formula	space group	method	imaginary part of the interband dielectric function at 1.25 eV
TaPd₄Si₂	Cmmm	ML-DFT (r2SCAN)	30.4